Approximate values from a learned model for real and hypothetical materials (not simulated directly):

compound, space group, system, method, remark, result
TiSn7O16, "Cmmm, no. 65", -, ML-r²SCAN, -, G 102 GPa
C14H16MnN2O6, "P21/c, no. 14", -, ML-r2SCAN+rVV10, -, effective mass of electrons 6.5 mₑ
Sc2TiAl3, "P63/mmc, no. 194", -, ML-r²SCAN, -, intraband plasma frequency 2.26 eV
Tl(0001) on NaCl(001) (rock salt structure), -, -, ML-r2SCAN+rVV10 with HSE06 band edges, -, Schottky barrier height for electrons 2.48 eV
"Y0.5Bi0.5ScO3–BiScO3 heterointerface, pseudomorphic on BaSn0.5Ge0.5O3(001)", -, -, an ML model of a dielectric-dependent hybrid + spin-orbit coupling, this method failed a lab check, barrier height for holes going from Y0.5Bi0.5ScO3 to BiScO3 0.07 eV
FeAlSi2, "Cmcm, no. 63", (111) surface, ML-r²SCAN, -, surface energy σ 1.52 J m⁻²
CuSi7H8C7SN8, "P-1, no. 2", -, ML-HSE, -, predicted band gap 2.61 eV
ZnGe2, I4/mcm, "Ge migration by the interstitial mechanism, path: the easiest", ML-r2SCAN on a learned potential's paths, -, barrier height for migration 0.06 eV